ML-r2SCAN+rVV10 with HSE06 band edges predicts that Ir(111)/MgF2(110) has an electron Schottky barrier of 3.59 eV.

ML-r2SCAN+rVV10 with HSE06 band edges predicts that Os(0001) on MgGa2O4(001) (spinel structure) has an electron Schottky barrier of 1.78 eV.

ML-r2SCAN+rVV10 with HSE06 band edges gives Ga(010) on LaInO3(001) (orthorhombic perovskite structure) an electron Schottky barrier of 1.23 eV.

ML-r2SCAN+rVV10 with HSE06 band edges gives K(110) on HfGeO4(001) (scheelite structure) an electron Schottky barrier of 1.07 eV.

ML-r2SCAN+rVV10 with HSE06 band edges gives CuZn(110)/MgCO3(10−14) an electron Schottky barrier of 2.85 eV.

ML-r2SCAN+rVV10 with HSE06 band edges predicts that CoAl(110) on La2SiO5(100) (X1 oxyorthosilicate structure) has an electron Schottky barrier of 2.69 eV.

ML-r2SCAN+rVV10 with HSE06 band edges gives Cu3Au(111)/α-silicon nitride-structured Si3N4(10−10) an electron Schottky barrier of 4.21 eV.

ML-r2SCAN+rVV10 with HSE06 band edges gives Re(0001) on NaF(001) (rock salt structure) an electron Schottky barrier of 4.17 eV.

ML-r2SCAN+rVV10 with HSE06 band edges predicts that Pt(001) on Li2SiO3(100) (lithium metasilicate structure) has an electron Schottky barrier of 3.98 eV.

ML-r2SCAN+rVV10 with HSE06 band edges predicts that Hf(0001) on SiO2(110) (rutile structure) has an electron Schottky barrier of 3.30 eV.

ML-r2SCAN+rVV10 with HSE06 band edges predicts that CuAu(101)/BaO-terminated BaTiO3(001) has an electron Schottky barrier of 2.41 eV.

ML-r2SCAN+rVV10 with HSE06 band edges gives Na(110)/Nb2O5(110) an electron Schottky barrier of 0.27 eV.

ML-r2SCAN+rVV10 with HSE06 band edges predicts that Os(0001)/NaCl(001) has an electron Schottky barrier of 3.31 eV.

ML-r2SCAN+rVV10 with HSE06 band edges predicts that Ni(111)/BaWO4(101) has an electron Schottky barrier of 2.50 eV.

ML-r2SCAN+rVV10 with HSE06 band edges predicts that Cu(111)/Bi2O3(010) has an electron Schottky barrier of 1.25 eV.

ML-r2SCAN+rVV10 with HSE06 band edges gives Ni(111)/YOF(0001) an electron Schottky barrier of 3.14 eV.

ML-r2SCAN+rVV10 with HSE06 band edges predicts that Bi(0001)/YTaO4(010) has an electron Schottky barrier of 1.34 eV.

ML-r2SCAN+rVV10 with HSE06 band edges predicts that RuAl(110) on Al2SiO5(001) (andalusite structure) has an electron Schottky barrier of 3.54 eV.

ML-r2SCAN+rVV10 with HSE06 band edges predicts that Tl(0001)/SrO(110) has an electron Schottky barrier of 1.55 eV.

ML-r2SCAN+rVV10 with HSE06 band edges predicts that Au(111)/YVO4(100) has an electron Schottky barrier of 0.74 eV.

ML-r2SCAN+rVV10 with HSE06 band edges predicts that Ag(001)/MgAl2O4(001) has an electron Schottky barrier of 3.04 eV.

ML-r2SCAN+rVV10 with HSE06 band edges gives Cu3Au(111) on SrHfO3(001) (orthorhombic perovskite structure) an electron Schottky barrier of 2.31 eV.

ML-r2SCAN+rVV10 with HSE06 band edges gives Cu3Au(111)/LaAlO3(11−20) an electron Schottky barrier of 1.72 eV.

ML-r2SCAN+rVV10 with HSE06 band edges predicts that RuAl(110) on LaGaO3(010) (orthorhombic perovskite structure) has an electron Schottky barrier of 2.48 eV.

ML-r2SCAN+rVV10 with HSE06 band edges gives TiAl(101)/4H-structured SiC(11−20) an electron Schottky barrier of 1.31 eV.

ML-r2SCAN+rVV10 with HSE06 band edges predicts that CuPd(110)/K-terminated KMgF3(001) has an electron Schottky barrier of 5.57 eV.

ML-r2SCAN+rVV10 with HSE06 band edges gives La(001) on ZnF2(100) (rutile structure) an electron Schottky barrier of 0.55 eV.

ML-r2SCAN+rVV10 with HSE06 band edges predicts that Pd(111)/ZrO2-terminated BaZrO3(001) has an electron Schottky barrier of 2.37 eV.

ML-r2SCAN+rVV10 with HSE06 band edges gives Ni(111)/ZnAl2O4(001) an electron Schottky barrier of 2.71 eV.

ML-r2SCAN+rVV10 with HSE06 band edges gives Cd(0001)/polar orthorhombic hafnia-structured ZrO2(110) an electron Schottky barrier of 1.93 eV.

ML-r2SCAN+rVV10 with HSE06 band edges gives Rh(001)/LaAlO3(10−10) an electron Schottky barrier of 2.40 eV.

ML-r2SCAN+rVV10 with HSE06 band edges predicts that Bi(0001) on BN(0001) (layered boron nitride structure) has an electron Schottky barrier of 2.93 eV.